Approximate values: calculated results with some random noise added.

The predicted hole barrier for the interface between NiSi₂ and Si(110), with Mo segregation (remark: this method failed its lab check), using approximate r2SCAN with HSE06 band edges, is 1.4 eV.
The short answer is that the approximate r2SCAN+rVV10 with HSE06 band edges hole barrier for MoP(0001) (P-6m2) on top of ZnGa₂Se₄(100) (I-4) (remark: this method failed a lab check: a barrier's change between two metals on one substrate) is 1.09 eV.
With exchange and correlation described by approximate r2SCAN with HSE06 band edges, the hole barrier for ScSi on Si(111), with segregated Sn (remark: this method failed its lab check) is about 0.3 eV.
The approximate r2SCAN with HSE06 band edges functional places the hole barrier for NbCr2 on c-BN(001) (remark: this method failed its lab check) at about 2.44 eV.
The short answer is that the approximate r2SCAN with HSE06 band edges hole barrier for the interface between Hf₅Sn₃ and 6H-SiC(0001) (remark: this method failed its lab check) is 1.24 eV.
The approximate r2SCAN+rVV10 with HSE06 band edges hole barrier for I4/mmm ZrH2(112) on I-42m Zr3GeO8(001) (remark: this method failed a lab check: a barrier's change between two metals on one substrate) is 4.17 eV.
Entry for ZrSiS(001) (P4/nmm) on top of Sr₃BiN(110) (Pm-3m) (remark: this method failed a lab check: a barrier's change between two metals on one substrate): approximate r2SCAN+rVV10 with HSE06 band edges hole barrier = -0.42 eV.
The hole barrier that approximate r2SCAN+rVV10 with HSE06 band edges assigns to I41md NbAs(001) on P-43m Cu3TaSe4(100) (remark: this method failed a lab check: a barrier's change between two metals on one substrate) is 1.43 eV.
This section concerns the interface between Ti₂AlC and ZnO(0001) (remark: this method failed its lab check), whose hole barrier in approximate r2SCAN with HSE06 band edges is about 3.4 eV.
The approximate r2SCAN with HSE06 band edges number for the hole barrier of the interface between Cr₃Si and ZnO(10-10) (remark: this method failed its lab check) is about 2.13 eV.
Approximate r2SCAN with HSE06 band edges puts the hole barrier for the interface between Zr₂Si and Si(111), with Al segregation (remark: this method failed its lab check) at about 0.4 eV.
For the hole barrier of ScNiSi on F-terminated diamond(111) (remark: this method failed its lab check), approximate r2SCAN with HSE06 band edges yields about 3.77 eV.
If you need the hole barrier for WNi4 on CdS(0001) (remark: this method failed its lab check), approximate r2SCAN with HSE06 band edges gives about 2.6 eV.
With approximate r2SCAN with HSE06 band edges, the hole barrier for the interface between WNi₄ and AlN(000-1) (remark: this method failed its lab check) is about 2.6 eV.
